Learned estimates of DFT results for known or invented materials (not first-principles results)

In0.5Ga0.5As/In0.5625Al0.4375P heterostructure on a (001) GaAs substrate; ML-HSE06 + spin-orbit coupling; predicted band gap of the first layer 0.77 eV
Zn0.0625Cd0.9375Te/Hg0.375Cd0.625Se0.5625Te0.4375 heterostructure on a (001) Zn0.1875Cd0.8125Te substrate; ML-HSE06 + spin-orbit coupling; predicted band gap of the first layer 1.27 eV
Al0.4375Ga0.5625N/Cd0.125Zn0.875O heterostructure on a (10−10) ZnO substrate; ML-HSE06 + spin-orbit coupling; predicted band gap of the first layer 3.43 eV
Ge/Al0.5Ga0.5As on Si0.9375Ge0.0625(110); ML-HSE06 + spin-orbit coupling; predicted band gap of the first layer 0.379 eV
AlAs0.375Sb0.625/In0.0625Al0.9375As0.3125Sb0.6875 on InAs(001); ML-HSE06 + spin-orbit coupling; predicted band gap of the first layer 1.36 eV
In0.125Ga0.875Sb/GaP0.0625Sb0.9375 on In0.125Ga0.875Sb(001); ML-HSE06 + spin-orbit coupling; predicted band gap of the first layer 0.397 eV
Al0.75Ga0.25As0.9375Sb0.0625/InP heterostructure on a (001) GaSb substrate; ML-HSE06 + spin-orbit coupling; predicted band gap of the first layer 0.87 eV
Al0.25Ga0.75As/Si0.84375Ge0.15625 heterostructure on a (001) GaAs0.875Sb0.125 substrate; ML-HSE06 + spin-orbit coupling; predicted band gap of the first layer 1.46 eV
Al0.375Ga0.625As0.875Sb0.125/MgSe on GaAs(001); ML-HSE06 + spin-orbit coupling; predicted band gap of the first layer 1.59 eV
In0.4375Al0.3125Ga0.25P/GaAs heterostructure on a (001) In0.1875Al0.8125P substrate; ML-HSE06 + spin-orbit coupling; predicted band gap of the first layer 2.10 eV
In0.8125Ga0.1875As0.5625P0.4375/In0.4375Ga0.5625Sb heterostructure on a (001) InP substrate; ML-HSE06 + spin-orbit coupling; predicted band gap of the first layer 0.85 eV
GaP0.25Sb0.75/Zn0.3125Mg0.6875Se0.0625Te0.9375 heterostructure on a (001) Zn0.5625Cd0.4375Te substrate; ML-HSE06 + spin-orbit coupling; predicted band gap of the first layer 0.284 eV
In0.8125Al0.1875As/MgSe heterostructure on a (001) AlAs0.1875Sb0.8125 substrate; ML-HSE06 + spin-orbit coupling; predicted band gap of the first layer 0.62 eV
Si0.0625Ge0.9375/Si on GaAs(110); ML-HSE06 + spin-orbit coupling; predicted band gap of the first layer 0.73 eV
In0.375Ga0.625As/In0.4375Al0.375Ga0.1875P heterostructure on a (001) GaAs substrate; ML-HSE06 + spin-orbit coupling; predicted band gap of the first layer 0.82 eV
In0.125Al0.875N/In0.25Al0.125Ga0.625N on Mg0.1875Zn0.8125O(0001); ML-HSE06 + spin-orbit coupling; predicted band gap of the first layer 4.15 eV